Estimated by a model fitted to DFT

{"compound": "monoclinic HfO2", "space_group": "P2_1/c, #14", "system": "Li interstitial paired with a F interstitial", "method": "ML-estimated hybrid DFT (HSE06)", "pair binding energy (isolated defects minus complex) for Fermi energy at the conduction band edge [eV]": 0.16}
{"compound": "4H-SiC", "system": "Si-site P paired with C-site Ag", "method": "ML-estimated hybrid DFT (HSE06)", "pair binding energy (isolated defects minus complex) for Fermi energy at the conduction band edge [eV]": 2.33}